{"formula": "Ag7MnSe", "sg": "P4/nmm", "xc": "ML-r²SCAN", "bulk resistivity at room temperature [μΩ cm]": 13.3}
{"formula": "TaMo2C2", "sg": "Cmcm", "xc": "ML-r²SCAN", "bulk resistivity at room temperature [μΩ cm]": 33.6}
{"formula": "MoAl2Rh", "sg": "Cmcm", "xc": "ML-GGA-PBEsol", "bulk resistivity at room temperature [μΩ cm]": 21.7}
{"formula": "Zn4Co2Ni4Ag5", "sg": "Pm", "xc": "ML-r²SCAN", "bulk resistivity at room temperature [μΩ cm]": 9.5}